{"formula": "cubic YMg3", "sg": "Fm-3m", "xc": "ML-r2SCAN", "elastic stiffness C44 [GPa]": 48}
{"formula": "hexagonal YSc3Ni4Ge4", "sg": "P6_3/mmc", "xc": "ML-r2SCAN", "elastic stiffness C44 [GPa]": 67}
{"formula": "trigonal LaTiTaO6", "sg": "P-31c", "xc": "ML-r2SCAN", "elastic stiffness C44 [GPa]": 61}
{"formula": "tetragonal CaZnTiAl2", "sg": "I4mm", "xc": "ML-r2SCAN", "elastic stiffness C44 [GPa]": 54}